Estimates, from a fitted model

For each compound: ML-estimated static dielectric constant; ML-estimated volume per atom [Å³]
SiTePbO6 | 19.9 13.10
LaTaGeO$_6$ | 28.3 13.25
barium gadolinium tantalate (Ba$_2$GdTaO$_6$) | 38.5 15.35
Na$_2$B$_7$H$_5$O$_{14}$ | 5.7 9.47
Cr2TeO2 (space group P-3m1) | 16.2 14.07
Rb2ZnGe2O6 | 7.1 16.42
hafnium zirconium lead oxide (Hf$_{0.2}$Zr$_{0.8}$PbO$_3$) | 116 14.37
mercury cadmium oxide (Hg$_{0.97}$Cd$_{0.03}$O) | 10.5 16.11
CaSnSe2O6 | 9.2 14.89
Tl$_2$Hf(OH)$_6$ | 17.3 12.01
NdVS$_3$O | 12.7 20.5
zinc iron oxide (Zn$_5$FeO$_6$) | 9.3 12.02
selenium hexafluoride (SeF$_6$) | 3.59 14.77
Cu$_2$TbNbCe$_{0.018}$O$_{5.54}$S$_{0.5}$ (space group I4/m) | 16.2 12.96
Ni$_4$Ag$_2$P$_4$O$_{15}$ (space group C2/c) | 7.5 10.98
SrHf0.68Ti0.32O3 | 50.0 13.07
Ca$_4$BiB$_3$O$_{10}$ | 14.7 12.68
copper lead oxide (Cu$_2$PbO$_4$) | 16.2 11.52
Rb$_3$Zn$_2$I$_3$Cl$_4$ | 6.1 34.6
silver zinc oxide (Ag$_4$ZnO$_3$) | 10.0 14.99
AgBiWSO$_8$ | 27.4 13.46
MgAs$_2$F$_{12}$ | 4.11 13.46
RbNbMo2O9 (space group Pnma) | 17.4 16.50
Zn$_2$Ge$_{0.3}$Si$_{0.7}$O$_4$ (space group R-3) | 7.1 12.62